Zr6PdZn5 (Immm, #71) by ML-r²SCAN -> elastic constant (C11) 167 GPa
MoRhP (Cmmm, #65) by ML-r²SCAN -> elastic constant (C11) 384 GPa
Co3Mn3Si2 (R32) by ML-r²SCAN -> elastic constant (C11) 319 GPa
Ca2La2Sc8Ge6SbTe (R3m, #160) by ML-r²SCAN -> elastic constant (C11) 137 GPa